# Estimates from a network trained on simulations for materials that may not exist (not first-principles results)

| Formula | Symmetry | Functional | Fermi-level density of states [per eV per atom] |
|---|---|---|---|
| BaAlInIrPb2 | Cmmm | ML-r²SCAN | 0.338 |
| Dy6Bi2AsTe3 | C2/m, monoclinic | ML-r2SCAN+rVV10 | 0.356 |
| SrAgSb6 | C2/m, monoclinic | ML-r2SCAN+rVV10 | 0.403 |
| Zr3Cu4Al2 | C2/m, monoclinic | ML-r²SCAN | 0.672 |
| AuGe2CoGa4 | Fmm2, orthorhombic | ML-r²SCAN | 0.291 |
| Cu2Cr3S5 | P6/mmm, hexagonal | ML-r²SCAN | 0.154 |
| Ba8PtN2 | C2/m | ML-r²SCAN | 0.588 |
| BaLa2Si2Os4 | C2/m, monoclinic | ML-r²SCAN | 0.598 |